(201̄)-oriented monoclinic HfTi₂As surface (C2/m, No. 12) by ML-r2SCAN meta-GGA -> E_vac − EF 3.74 eV
UMn2Ge2 (I4/mmm), (103) surface by ML-r2SCAN meta-GGA -> E_vac − EF 3.91 eV
TiNi on top of Si (001), with interfacial N by ML-r²SCAN with HSE06 band edges (remark: this method failed a lab check) -> Ec − EF at the interface 0.37 eV
Fe9Pd7 (Pm-3m), (110) surface by ML-RPBE -> RPBE Ead(OH) -0.59 eV